Machine-learning estimates, not calculations

α-quartz germanium oxide in P3<sub>1</sub>21, W<sub>i</sub> diffusion, charge state +3 / surrogate r2SCAN meta-GGA / migration barrier: 1.47 eV
BN in F-43m, Nb migration by the vacancy mechanism, zinc-blende, on B's site, paired with a vacancy of B, charge -1 / estimated r2SCAN meta-GGA / migration barrier: 3.86 eV
β-trisilicon tetranitride in P6<sub>3</sub>/m, Ti<sub>i</sub> diffusion, charge state 0 / surrogate r2SCAN meta-GGA / migration barrier: 0.66 eV
monoclinic zirconium oxide in P2<sub>1</sub>/c, Ti<sub>i</sub> diffusion, charge state +1 / surrogate r2SCAN meta-GGA / migration barrier: 2.73 eV
zinc-blende ZnTe in F-43m, diffusion of the Si<sub>Te</sub>-V<sub>Te</sub> complex, charge state 0 / ML-HSE06 hybrid DFT / migration barrier: 1.65 eV
zinc-blende indium(III) phosphide in F-43m, Cd<sub>i</sub> diffusion, charge state 0 / ML-HSE06 hybrid DFT / migration barrier: 0.87 eV
fluorite-type calcium difluoride in Fm-3m, diffusion of the Y<sub>Ca</sub>-V<sub>Ca</sub> complex, charge state -1 / ML-r2SCAN meta-GGA / migration barrier: 2.77 eV
rock-salt titanium mononitride in Fm-3m, diffusion of the Ru<sub>N</sub>-V<sub>N</sub> complex / ML-predicted r2SCAN meta-GGA / migration barrier: 3.79 eV
diamond-cubic carbon in Fd-3m, Ni<sub>i</sub> diffusion, charge state +2 / estimated r2SCAN meta-GGA / migration barrier: 1.05 eV
rhombohedral yttrium oxide fluoride in R-3m, diffusion of the Re<sub>Y</sub>-V<sub>Y</sub> complex, charge state -2 / ML-predicted HSE06 hybrid DFT / migration barrier: 3.45 eV
wurtzite zinc(II) oxide in P6<sub>3</sub>mc, Fe<sub>i</sub> diffusion, charge state +1 / ML-estimated r2SCAN meta-GGA / migration barrier: 0.53 eV
3C-carborundum in F-43m, diffusion of the H<sub>Si</sub>-V<sub>Si</sub> complex, charge state -1 / ML-predicted HSE06 hybrid DFT / migration barrier: 4.4 eV